# Values estimated by a neural network (not calculations)

CsAl<sub>3</sub>Si<sub>2</sub>F<sub>18</sub> (P-3m1, trigonal), Cs vacancy defect (v<sub>Cs</sub>) | ML-r2SCAN with HSE06 band edges (remark: further charges may be stable) | (1+/0) charge transition level above the VBM 1.31 eV